Estimates, from a fitted model

# ML-estimated Poisson's ratio; ML-estimated average atomic volume [Å³]; ML-estimated highest phonon frequency [meV]; ML-estimated polycrystalline shear modulus [GPa]; ML-estimated formation enthalpy [eV/atom]
Dy2Mn3Ag9P7 [P-6] = 0.31 17.5 40 40 -0.38
SmV₆Ge₆ = 0.21 15.4 44 100 -0.45
V0.98Co0.02 = 0.38 13.7 33 43 -0.05
MgV₂ = 0.30 16.1 42 43 0.08
Ti₀.₂₅Ag₀.₇₅C₀.₉₁ = 0.34 14.6 190 33 0.36
Zr₄AlN₃ = 0.24 14.1 66 110 -1.6
Hf₄N = 0.27 18.1 62 80 -0.9
AgMgAlS₃ = 0.35 22 58 20 -1.2
CrAuNO = 0.32 11.6 98 76 -0.80
La₃AsPbO₈ = 0.32 15.6 98 43 -2.9
triclinic MgH₂WO₅ [P1̄] = 0.28 11.2 310 32 -2.0
Ag₂Se₀.₉₃S₀.₀₇ = 0.41 20 29 12 -0.12
LiGa2CoSb2As = 0.26 21 45 34 -0.37
Er₀.₉₃₁₂Lu₀.₀₂₈₈Li = 0.28 26 34 14 0.02
ScCr2Cu2 = 0.30 14.6 36 48 -0.04
GdHf₂I₁₁ = 0.26 41 25 7.5 -1.2